The numbers that follow are not calculations or measurements: all are machine-learned estimates of what the specified method would give. Some random noise has been added.

Going by ML-HSE06, the pair binding strength (energy by which the neutral pair lies below its separate neutral constituents) for interstitial Na immediately neighbouring one Na atom in an interstitial position in CeO2 (Fm-3m) should be 1.1 eV.
When a complex of one vacancy and one In and two Sn on adjoining lattice sites in germanium is treated with ML-HSE06, the total binding energy (energy released on assembling the neutral cluster from isolated neutral defects) is about 2.13 eV.
The ML-r2SCAN result for the relaxed film-substrate work of separation of Pd(001) deposited over O at an areal density of 12.0 nm^-2 on RuO2(100) (rutile structure) (remark: not checked against measurements) is 1.1 J/m2.
This section concerns interstitial Cu at the interface of Si(110) with an overlayer of LaSn3 (relaxed from COD 5910073) (remark: an idealized interface), whose segregation energy (final minus initial energy as the dopant leaves the semiconductor interior for the best interface site) in ML-r2SCAN is about -2.13 eV.
Next is O at an interstitial site at the interface between amorphous HfO2 and Si3Ge(001) (remark: an idealized interface; a learned potential made the glass), where ML-r2SCAN puts the segregation energy (energy change on moving the dopant from inside the semiconductor to its most stable interface site) at -1.17 eV.
This section concerns a substitutional B atom at the plane of contact between Y2Au (relaxed from COD 2018284) and Ge(001) (remark: an idealized interface), whose solute segregation energy (energy with the dopant at its preferred interface site less that with it in the semiconductor) in ML-r2SCAN is -0.6 eV.
Note on the complex formed when interstitial C joins a vacancy decorated with four Si on adjacent substitutional sites in germanium: sequential binding energy (energy with which the preformed neutral cluster holds one further neutral interstitial) with ML-HSE06 is about 5.6 eV.
Note on one Au atom in an interstitial position paired with the vanadium interstitial at nearest-neighbour distance in SnO2 (P42/mnm): binding energy (energy released when two neutral defects form a neutral pair) with ML-HSE06 is 1.8 eV.
Our ML-HSE06 estimate of the association energy (energy released on pairing, with all species neutral) for interstitial Au immediately neighbouring an interstitial Mo atom in InP (F-43m) is about 1.2 eV.
At the ML-r2SCAN level, the segregation energy (dopant energy at the best interface site minus that inside the semiconductor) for Zn at an interstitial site at the buried interface of amorphous AlO1.29N0.14-covered Si(001) (remark: an idealized interface; a learned potential made the glass) is about -0.8 eV.
